Ca$_{2}$N/N-terminated diamond (110) stack
functional: ML-r2SCAN with HSE06 band edges
remark: this method failed a lab check
electron barrier height: 2.10 eV

Ra6PtRu2O12Br2 [P-3m1], (0001) surface, from the bulk band edges
functional: ML-r2SCAN
ionization energy: 4.61 eV

Pd$_{2}$RhAl(100) surface [Fm$\bar{3}$m]
functional: ML-r2SCAN
work function Φ: 4.59 eV

NiAl$_{2}$S$_{4}$ [Imma]
functional: ML-r2SCAN and HSE06
static dielectric constant ε$_{0}$: 9.9

amorphous silicon-carbon-nitrogen (31 at.% Si, 53 at.% C and 16 at.% N, mass density 2.742 g cm⁻³)
functional: ML-r2SCAN+rVV10
remark: a learned potential made the glass
energy of formation ΔE$_{f}$: 0.08 eV per atom

monolayer Bi2Te3 on Ca2N
functional: ML-r2SCAN+rVV10 with HSE06 band edges
remark: this method failed a lab check
electron barrier height: -0.77 eV

amorphous NbSiBZrO$_{x}$ (Nb:Si:B:Zr = 78:12:6:4)
functional: ML-r2SCAN with HSE06's shift
remark: a learned potential made the glass; this method failed a lab check
estimated E$_{Tauc}$: 4.24 eV

Ca$_{2}$GeO$_{2}$S$_{2}$ [P2$_{1}$/m], at T = 300 K
functional: ML-r2SCAN
isotopically pure κ$_{ph}$: 2.41 W m-1 K-1